Estimates for ideal, clean interfaces

Compound & Method & Remark & W$_{sep}$ [J m⁻²] \\
\hline
Fm$\bar{3}$m AgBr (100) on a P4/nmm AgLaOS (001) substrate & surrogate r2SCAN+rVV10 & - & 0.99 \\
P6$_3$/mmc CuS (0001) on a P6/mmm HfB$_2$ (0001) substrate & surrogate r2SCAN+rVV10 & - & 4.32 \\
Fm$\bar{3}$m TiN (100) on an I4/mmm BaO$_2$ (001) substrate & surrogate r2SCAN+rVV10 & this method failed a lab check: work of separation & 1.5 \\
Fm$\bar{3}$m Ir (100) on a R$\bar{3}$m KSmS$_2$ (0001) substrate & surrogate r2SCAN+rVV10 & this method failed a lab check: work of separation & 0.5 \\
Au (111)/scheelite-structured BaWO$_4$ (101) & surrogate r2SCAN+rVV10 & this method failed a lab check: a work of adhesion's change between two substrates & 0.45 \\
Cu (001)/In$_2$O$_3$ (110) (bixbyite type) & surrogate r2SCAN+rVV10 & this method failed a lab check: a work of adhesion's change between two substrates & 1.72 \\
Cmmm CdUO4(010) on Pnma Ca2GeO4(100) & surrogate r2SCAN+rVV10 & - & 0.55 \\
Mg (0001)/fluorite-structured PbF$_2$ (111) & surrogate r2SCAN+rVV10 & this method failed a lab check: a work of adhesion's change between two substrates & 0.75 \\
CuZn(110) on MgCO3(10−14) (calcite structure) & surrogate r2SCAN+rVV10 & this method failed a lab check: a work of adhesion's change between two substrates & 0.46 \\
Fm$\bar{3}$m Au (100) on a Pa$\bar{3}$ PdAs$_2$ (110) substrate & surrogate r2SCAN+rVV10 & - & 1.81 \\
R-3m HgIn(10-14) on Fm-3m ThGe(100) & surrogate r2SCAN+rVV10 & - & 1.35 \\
CuZn (110)/TiO$_2$ (110) (rutile type) & surrogate r2SCAN+rVV10 & this method failed a lab check: a work of adhesion's change between two substrates & 1.12 \\
P6$_3$mc GaN (11$\bar{2}$0) on a P6$_3$/mmc K$_3$P (10$\bar{1}$0) substrate & surrogate r2SCAN+rVV10 & - & 0.76 \\
Ibam SiS$_2$ (100) on a P2$_1$2$_1$2$_1$ BaGeO$_3$ (001) substrate & surrogate r2SCAN+rVV10 & - & 0.2 \\
Imm2 Cu2SnTe3(010) on Cccm SrGa2Te4(010) & surrogate r2SCAN+rVV10 & this method failed a lab check: work of separation & 0.41 \\
Pm$\bar{3}$m TmAu (111) on a Fm$\bar{3}$m CaF$_2$ (111) substrate & surrogate r2SCAN+rVV10 & this method failed a lab check: work of separation & 0.83 \\